Estimated by a model fitted to DFT

Li(110) on TaN-ended TaN(0001) (ε-TaN structure) by surrogate r2SCAN+rVV10 (remark: this method has passed no lab check, and failed one on pairs that react) → interfacial work of separation 2.9 J m-2
C2/m CoGe(001)/Pnnm OsAs2(010) interface by surrogate r2SCAN+rVV10 (remark: this method failed a lab check: work of separation) → interfacial work of separation 2.7 J m-2